Surrogate-model predictions

tetragonal HgCdTe2 (112) [zincblende (110)] covered by fcc Cu (111) / surrogate r2SCAN+rVV10 (remark: this method failed a lab check: work of separation) / work of interfacial separation 1.25 J/m²
F-43m BeTe(110) on F-43m CuBr(110) / surrogate r2SCAN+rVV10 / work of interfacial separation 0.8 J/m²